## HgMg<sub>3</sub>Se<sub>4</sub> (space group P-43m, cubic), for T = 300 K
ML-r2SCAN+rVV10 results
isotopically pure lattice thermal conductivity: 2.90 W/(m K)

## HoAlO3 (space group Pnma)
ML-r2SCAN results
mean lattice thermal conductivity with one isotope of each element at 300 K by the Boltzmann equation in r2SCAN: 11.1 W/(m K)

## Cu2HgCSeS3 (space group Cm)
ML-r2SCAN results
mean lattice thermal conductivity with one isotope of each element at 300 K by the Boltzmann equation in r2SCAN: 0.93 W/(m K)

## KBa3Sn5NbO16 (space group P21/m), temperature: 300
ML-r2SCAN results
mean lattice thermal conductivity with one isotope of each element at 300 K by the Boltzmann equation in r2SCAN: 3.6 W/(m K)

## Na<sub>3</sub>LaO<sub>3</sub> (space group R-3, rhombohedral), for T = 300 K
ML-r2SCAN+rVV10 results
isotopically pure lattice thermal conductivity: 3.6 W/(m K)

## BeWN<sub>2</sub> (space group R3m, rhombohedral), temperature: 300
ML-r2SCAN results
mean lattice thermal conductivity with one isotope of each element at 300 K by the Boltzmann equation in r2SCAN: 50 W/(m K)

## Al5FeTe3O18 (space group Cmm2), temperature: 300
ML-r2SCAN results
mean lattice thermal conductivity with one isotope of each element at 300 K by the Boltzmann equation in r2SCAN: 23.8 W/(m K)

## lanthanum(III) oxide (La<sub>2</sub>O<sub>3</sub>) (space group Pbcn, orthorhombic)
ML-r2SCAN results
mean lattice thermal conductivity with one isotope of each element at 300 K by the Boltzmann equation in r2SCAN: 3.5 W/(m K)

## Ca3Co3(AsO4)4 (space group P21), at 300 K
ML-r2SCAN+U results
isotopically pure lattice thermal conductivity: 1.37 W/(m K)

## PbCu<sub>2</sub>MgSnTe<sub>4</sub> (space group Cm, monoclinic)
ML-r2SCAN+rVV10 results
mean lattice thermal conductivity with one isotope of each element at 300 K by the Boltzmann equation in r2SCAN: 0.86 W/(m K)

## Be<sub>7</sub>SnSe<sub>8</sub> (space group P3m1, trigonal), temperature: 300
ML-r2SCAN+rVV10 results
mean lattice thermal conductivity with one isotope of each element at 300 K by the Boltzmann equation in r2SCAN: 14.6 W/(m K)

## Cs<sub>3</sub>PtH<sub>5</sub> (space group P2<sub>1</sub>/c, monoclinic), temperature: 300
ML-r2SCAN results
mean lattice thermal conductivity with one isotope of each element at 300 K by the Boltzmann equation in r2SCAN: 0.52 W/(m K)